ML-r2SCAN+rVV10 with HSE06 band edges predicts that PbCl₂ (101) [Pnma] with an AgInS₂ (101) [I-42d] overlayer has a valence band step from the substrate to the film of 1.9 eV. ML-r²SCAN predicts that ClZr in #62 has an αV/3 at 300 K of 14 ×10⁻⁶ K⁻¹.